Properties predicted by machine learning for materials that may not exist:

When orthorhombic Ba3Cu3Pt (Imm2) is calculated with ML-r2SCAN, the formation energy per atom is -0.23 eV/atom. We ran ML-r2SCAN+rVV10 on 1L BiOCl on a graphite electrode and found that its work per unit area to rigidly separate the interface is 0.25 J/m². We ran ML-r2SCAN+rVV10 on In74Lu16S10 glass (at.%) (remark: a learned potential made the glass) and found that its density is 7.23 g/cm3. When the zircon-type HfSiO4(101)/TiAl(101) interface is calculated with ML-r2SCAN+rVV10 (remark: this method failed a lab check), the reversible work per unit area to separate the interface into two free surfaces is 1.59 J/m². We ran ML-r2SCAN on triclinic PrTi2CoW3C4 (P1) (remark: 4f levels left out) and found that its estimated band gap is 0.00 eV. When Ge12Sb45Te20Se23 glass (at.%) is calculated with ML-r2SCAN+rVV10 (remark: a learned potential made the glass), the Young's modulus is 24.6 GPa. When K6Na14MgIn18 (Pm-3) is calculated with ML-HSE06, the estimated band gap is 0.20 eV. We ran ML-r2SCAN+rVV10 on a (0 0 1)-oriented surface of tetragonal Ca4As2O (I4/mmm) and found that its IP is 3.58 eV. When monoclinic ruthenium monosilicide (P2_1/c) is calculated with ML-r2SCAN, the plasma frequency is 2.18 eV. When orthorhombic Ba2CuWO6 (Cmc2_1) is calculated with ML-r2SCAN+U, the estimated band gap is 1.97 eV. We ran ML-r2SCAN+rVV10 with HSE06 band edges on 1L GaTe on a Tl(0001) electrode (remark: this method failed a lab check) and found that its n-type Schottky barrier height is 0.34 eV. We ran ML-r2SCAN+rVV10 with HSE06 band edges on a Ni2Si(001) contact on CaS(100) (remark: this method failed a lab check) and found that its n-type Schottky barrier height is 1.06 eV. We ran ML-HSE06 + SOC on the In0.5Al0.5As0.5625P0.4375/Al0.3125In0.6875P heterojunction on GaAs(001) (remark: this method failed a lab check) and found that its conduction band offset ΔE_c (positive if lower in In0.5Al0.5As0.5625P0.4375) is 0.03 eV. When triclinic Y2MgCrO6 (P-1) is calculated with ML-r2SCAN+U, the effective hole mass is 6.8 m₀. We ran ML-r2SCAN on a (0 1 0)-oriented surface of orthorhombic PrO(NO3) (Aem2) (remark: 4f levels left out) and found that its IP is 7.49 eV. We ran an ML model of a dielectric-dependent hybrid + SOC on LaAl0.5Lu0.5O3/BiGa0.25Sc0.75O3 on PbHf0.25Ti0.75O3(001) (remark: this method failed a lab check) and found that its valence band offset ΔE_v (positive if lower in BiGa0.25Sc0.75O3) is -0.71 eV. When orthorhombic RhPd6Ni5 (Immm) is calculated with ML-r2SCAN, the plasma frequency is 5.30 eV. We ran ML-r2SCAN on rhombohedral sodium yttrium oxide (R-3m) and found that its formation energy per atom is -3.04 eV/atom. We ran ML-r2SCAN+U on a (1 1 0)-oriented surface of tetragonal magnesium metatitanate (I4/mcm) and found that its IP is 6.70 eV. When Ce4Te3S4 (C2/m) is calculated with ML-HSE06, the ε_inf is 7.75. We ran ML-r2SCAN on triclinic YBi2AlO6 (P-1) (remark: without LO-TO splitting) and found that its ω_max(Γ) is 700 1/cm. When tetragonal Ag2Sr3CeMo2O12 (I4_1/acd) is calculated with ML-r2SCAN, the estimated band gap is 1.24 eV. When a ScGa/Si(110) Schottky contact is calculated with ML-r2SCAN, the specific interface energy γ_i is 0.05 J/m². When amorphous La79Fe21 oxide is calculated with ML-r2SCAN+rVV10 (remark: a learned potential made the glass), the density is 6.08 g/cm3.